Task: estimate the ML-DD-RSH-CAM result for an O monovacancy (VO) in Ba3Hf2Si4P6O6 in Cmcm, #63 (remark: further charges may be stable).
Answer: (+/0) level relative to the valence band maximum 1.0 eV

Q: What does ML-DD-RSH-CAM give for an O monovacancy (VO) in CAlO2 in R-3m, #166 (remark: further charges may be stable)?
A: The (+/0) level relative to the valence band maximum is 2.8 eV.

Q: What does ML-r2SCAN with HSE06 band edges give for Al on Mg's site in Mg6ZnTe4Se3 in I-4m2 (remark: further charges may be stable)?
A: The (+/0) level relative to the valence band maximum is 2.7 eV.

Q: What does ML-hybrid DFT (HSE06) give for F at the O position (F_O) in CaZrV2O8 in I-4m2, #119 (remark: further charges may be stable)?
A: The (+/0) level relative to the valence band maximum is 3.0 eV.

Q: What does ML-r2SCAN with HSE06 band edges give for Nd at the K position (NdK) in K2Te3 in P1, #1 (remark: further charges may be stable; 4f levels left out)?
A: The (+/0) level relative to the valence band maximum is 0.9 eV.

Q: What does ML-hybrid DFT (HSE06) give for O at the Te position (OTe) in Ag2CdSiTe2Se2 in C2, #5 (remark: further charges may be stable)?
A: The (+/0) level relative to the valence band maximum is 0.0 eV.

Task: estimate the ML-r2SCAN with HSE06 band edges result for Ni at the Zn position (NiZn) in ZnTa2O6 in Pbcn, #60 (remark: further charges may be stable).
Answer: (+/0) level relative to the valence band maximum 1.3 eV

Q: What does ML-hybrid DFT (HSE06) give for Te at the As position (TeAs) in CdInAsS in R3m, #160 (remark: further charges may be stable)?
A: The (+/0) level relative to the valence band maximum is 0.9 eV.

Q: What does ML-hybrid DFT (HSE06) give for a H interstitial defect (H_i) in TlAg2GaSe4 in I-4, #82 (remark: further charges may be stable)?
A: The (+/0) level relative to the valence band maximum is 0.7 eV.

Task: estimate the ML-r2SCAN with HSE06 band edges result for Y at the Sm position (YSm) in Sm6HfO8(PO4)2 in C2, #5 (remark: further charges may be stable; 4f levels left out).
Answer: (+/0) level relative to the valence band maximum 0.9 eV

Task: estimate the ML-hybrid DFT (HSE06) result for Sn on In's site in CaIn2O4 in Fd-3m (remark: further charges may be stable).
Answer: (+/0) level relative to the valence band maximum 3.6 eV

Task: estimate the ML-r2SCAN with HSE06 band edges result for Cd on the Cs site (CdCs) in CsCdP3O9 in Pnma, #62 (remark: further charges may be stable).
Answer: (+/0) level relative to the valence band maximum 3.8 eV

Q: What does ML-hybrid DFT (HSE06) give for Mo on Pa's site in Zn2Pa2O7 in C2/m (remark: further charges may be stable)?
A: The (+/0) level relative to the valence band maximum is 2.8 eV.

Q: What does ML-r2SCAN with HSE06 band edges give for Se on the In site (SeIn) in AgInSe2 in I-42d, #122 (remark: further charges may be stable)?
A: The (+/0) level relative to the valence band maximum is 0.4 eV.

Task: estimate the ML-DD-RSH-CAM result for a S monovacancy (VS) in Na3LaS3 in I-43m, #217 (remark: further charges may be stable).
Answer: (+/0) level relative to the valence band maximum 3.7 eV

Task: estimate the ML-hybrid DFT (HSE06) result for Si at the Ga position (SiGa) in ZnGa2GeN4 in I-42m, #121 (remark: further charges may be stable).
Answer: (+/0) level relative to the valence band maximum 3.0 eV